Rough figures, taken from calculations and perturbed at random

## m-HfO2, nearest-neighbour pair of one Ca atom in place of a host Hf atom and W occupying one Hf site
approximate HSE06 results
thermodynamic charge transition level (-1/-2) from the valence band: 3.83 eV

## SiC, vacancy-mediated Al_Si (V_Si partner), q = -1, 3C
approximate r2SCAN results
remark: The program warned of excitonic_instability at the lowest form or on the highest hop, so an electronic state may not be the lowest; At the highest saddle the closed shell isn't the lowest electronic state; If the spin changes on the way, to 2 unpaired electrons, the barrier in r2SCAN could be as low as 4.79 eV; If the spin changes on the way, to 2 unpaired electrons, the barrier in HSE06 could be as low as 5.42 eV
activation energy for migration (in all three dimensions): 4.66 eV